Estimated by a model fitted to DFT

{"compound": "zinc-blende ZnSe", "system": "Co on interstitial sites in charge state +1", "method": "estimated HSE06", "activation energy for migration [eV]": 0.47}
{"compound": "WSe2", "space_group": "P63/mmc", "system": "mobile interstitial Ni, q = +1, bulk 2H", "method": "surrogate r2SCAN", "migration barrier [eV]": 0.86}
{"compound": "ZnTe", "space_group": "F-43m", "system": "Hf migration by the interstitial mechanism, zinc-blende, charge 0", "method": "surrogate r2SCAN", "migration barrier [eV]": 1.14}
{"compound": "hafnon, HfSiO4", "system": "-1 state of the Bi interstitial", "method": "ML-predicted r2SCAN", "migration barrier [eV]": 0.52}
{"compound": "In2O3", "space_group": "Ia-3", "system": "Ga(i), q = +3, bixbyite", "method": "estimated HSE06", "energy barrier for diffusion (excluding formation) [eV]": 1.02}
{"compound": "AlAs", "space_group": "F-43m", "system": "interstitial cadmium diffusion, zinc-blende, charge +2", "method": "surrogate HSE06", "migration barrier [eV]": 0.65}
{"compound": "garnet Y3Al5O12", "system": "+2 state of the Te interstitial", "method": "ML-r2SCAN", "diffusion barrier [eV]": 1.13}
{"compound": "anatase TiO2", "system": "interstitial Ni, q = +4", "method": "ML-predicted r2SCAN", "hopping barrier for long-range diffusion [eV]": 1.13}